At the ML-r²SCAN+rVV10 with HSE06 band edges level, the TiN(100) (Fm-3m)/MgB9N(0001) (R-3m) interface (remark: this method failed a lab check) shows a ΦBn of 1.11 eV.
According to ML-r²SCAN+rVV10 with HSE06 band edges, the NiAs(10-10) (P63/mmc)/CoAsS(010) (Pca21) interface, lattice match 3 (remark: this method failed a lab check) has a ΦBn of 0.83 eV.
At the ML-r²SCAN+rVV10 with HSE06 band edges level, the Ir2Si(010) (Pnma)/BeS(110) (F-43m) interface (remark: this method failed a lab check) shows a ΦBn of 1.80 eV.
At the ML-r²SCAN+rVV10 with HSE06 band edges level, the LaZn5(10-10) (P6/mmm)/Bi2S3(100) (Pnma) interface (remark: this method failed a lab check) shows a ΦBn of -0.13 eV.
At the ML-r²SCAN+rVV10 with HSE06 band edges level, Pbam Ti9Se2(100) on R-3m Al4C3(0001) (remark: this method failed a lab check) shows a ΦBn of 0.62 eV.
At the ML-r²SCAN+rVV10 with HSE06 band edges level, the TiSi(210) (Pnma)/SiS2(110) (Ibam) interface (remark: this method failed a lab check) shows a ΦBn of 0.88 eV.
At the ML-r²SCAN+rVV10 with HSE06 band edges level, I4/m Ti5Se4(100) on R-3m GeSb2Te4(0001) (remark: this method failed a lab check) shows a ΦBn of -0.20 eV.
According to ML-r²SCAN+rVV10 with HSE06 band edges, the TiIr3(100) (Pm-3m)/Sr2Ta2O7(010) (Cmcm) interface (remark: this method failed a lab check) has a ΦBn of -0.02 eV.
At the ML-r²SCAN+rVV10 with HSE06 band edges level, the Mo(111) (Im-3m)/Ba4Sb2O(101) (I4/mmm) interface (remark: this method failed a lab check) shows a ΦBn of -0.08 eV.
According to ML-r²SCAN+rVV10 with HSE06 band edges, the TiAl(001) (P4/mmm)/BaSnF6(10-10) (R-3) interface (remark: this method failed a lab check) has a ΦBn of 0.69 eV.
According to ML-r²SCAN+rVV10 with HSE06 band edges, the Co2Si(100) (Pnma)/Ba2ZrS4(001) (I4/mmm) interface (remark: this method failed a lab check) has a ΦBn of -0.63 eV.
At the ML-r²SCAN+rVV10 with HSE06 band edges level, the NiAl(110) (Pm-3m)/CdTe(110) (F-43m) interface (remark: this method failed a lab check) shows a ΦBn of 0.04 eV.
At the ML-r²SCAN+rVV10 with HSE06 band edges level, the LuS(100) (Fm-3m)/AlNbO4(001) (C2/m) interface (remark: this method failed a lab check) shows a ΦBn of 0.21 eV.
According to ML-r²SCAN+rVV10 with HSE06 band edges, Fm-3m Ag(111) on I-4 ZnGa2S4(100) (remark: this method failed a lab check) has a ΦBn of 1.66 eV.
According to ML-r²SCAN+rVV10 with HSE06 band edges, the TbAs(100) (Fm-3m)/ScF3(100) (Pm-3m) interface, lattice match 3 (remark: this method failed a lab check; 4f levels left out) has a ΦBn of 1.59 eV.
At the ML-r²SCAN+rVV10 with HSE06 band edges level, the LiPd(10-10) (P-6m2)/ZnS(0001)A (P63mc) [4H polytype] interface (remark: this method failed a lab check) shows a ΦBn of 1.66 eV.